About these data: all values are estimated by a machine-learned model of the named method and are neither calculated nor measured. Some random noise has been added.

Our surrogate HSE06 estimate of the interstitial-to-cluster binding energy for an interstitial Ta atom held at a vacancy with two N on neighbouring lattice sites in silicon (remark: all defects neutral) is 2.1 eV.
Surrogate r2SCAN puts the segregation energy (energy change on moving the dopant from inside the semiconductor to its most stable interface site) for Ca on Si(001) with Be on the Si sublattice at the interface (remark: an idealized interface) at -2.17 eV.
Density functional theory with surrogate r2SCAN+rVV10 puts the relaxed adhesion energy (work per area to split the interface, minimized over which surface keeps the impurity) for Pt(001) on scheelite-type SrMoO4(112) with 9.3e14 N atoms per square centimetre where the two meet (remark: this method failed a lab check: a work of adhesion's change between two substrates) at 0.48 J/m².
Result for the C_Ge substitutional defect next to W at a site normally held by Ge in SiGe (F-43m) (remark: all defects neutral), surrogate HSE06 level, pairwise binding energy: 0.0 eV.
Entry for NiAl(110) deposited over H at 0.41 monolayer coverage on Si-ended FeSi-type CoSi(111) (remark: this method has passed no lab check, and failed one on pairs that react): surrogate r2SCAN+rVV10 work of adhesion (energy per area to part the interface into relaxed surfaces, leaving the impurity where the energy is lower) = about 2.6 J/m².
If you need the complex binding energy (sum of the two neutral formation energies minus that of the neutral pair) for SiGe, ordered as zinc blende (the real alloy is random) with one Ba atom in place of a host Ge atom sitting right next to Sb occupying one Ge site, surrogate HSE06 gives 1.43 eV.
When LaScO3(100) (orthorhombic perovskite structure) coated with AgMg(110), with a sheet density of 8.7e14 B atoms per cm² at the boundary (remark: this method failed a lab check: a work of adhesion's change between two substrates) is treated with surrogate r2SCAN+rVV10, the relaxed interfacial work of separation is 1.30 J/m².
For the neutral-pair binding energy of the O interstitial and a single Co interstitial on neighbouring sites in Ge, surrogate HSE06 yields 0.5 eV.
Density functional theory with surrogate HSE06 puts the neutral complex binding energy for the nearest-neighbour configuration of a single H interstitial and interstitial C in SiGe, ordered as zinc blende (the real alloy is random) at 2.2 eV.
If surrogate r2SCAN is used for an interface holding a sheet density of 4.5e14 B atoms per cm² between Al3Sc(111) and C54-type TiSi2(111) (remark: not checked against measurements), the resulting relaxed separation work (lower of the values for leaving the impurity on the film or on the substrate) is about 2.16 J/m².
Note that the surrogate r2SCAN segregation energy per atom (most stable interface position minus a position inside the semiconductor) for the W_i defect placed at the Pt2Ge-on-Ge(001) interface (remark: an idealized interface) is -2.68 eV.
For the binding energy (cost of moving the two defects far apart, all species neutral) of the 1NN complex of one Cr atom in place of a host Si atom with an interstitial Li atom in SiGe, surrogate HSE06 yields 1.6 eV.
This section concerns the Pd-on-Si substitution and a single Cl interstitial on neighbouring sites in silicon, whose pair binding strength (energy by which the neutral pair lies below its separate neutral constituents) in surrogate HSE06 is 1.4 eV.
Going by surrogate r2SCAN+rVV10, the interfacial work of separation for Pt-ended PtCoO2(0001) (delafossite structure) coated with Ir(111), with N at an areal density of 10.4 nm^-2 at the boundary (remark: this method has passed no lab check, and failed one on pairs that react) should be 2.9 J/m2.
Within the surrogate HSE06 approximation, the defect-defect binding energy for bixbyite In2O3 with a single vanadium interstitial sitting right next to Cu at an interstitial site (remark: all defects neutral) takes the value about 0.32 eV.
Method: surrogate r2SCAN; property: segregation energy (minimum dopant energy over interface sites minus its energy within the semiconductor); structure: C at a site normally held by Ge at the plane of contact between PtSi (MnP type) and Ge(110) (remark: an idealized interface); value: -0.4 eV.
Question: For Ru(0001) on Si-ended X1 oxyorthosilicate-type La2SiO5(010) with 1.6 atoms/nm² of O between them (remark: this method failed a lab check: a work of adhesion's change between two substrates), what is the impurity-modified work of separation in surrogate r2SCAN+rVV10? Answer: 1.08 J/m².
